Rough figures, taken from calculations and perturbed at random

| Crystal | Symmetry | Case | Theory | Remark | E(-3/-4) - E_VBM [eV] |
|---|---|---|---|---|---|
| HfZrO4 | Pc | vacancy of Hf next to a vacancy of O, an ordered alloy | approximate DFT-HSE06 | v_Hf–v_O(-4) may not be converged | 4.28 |